Rough figures, taken from calculations and perturbed at random

approximate HSE06 predicts that Mg on Hf's site next to a vacancy of O in monoclinic HfO2 (space group P21/c) (remark: at or just beyond a band edge in HSE06) has a (2−/3−) defect level above the top of the valence band of 6.15 eV.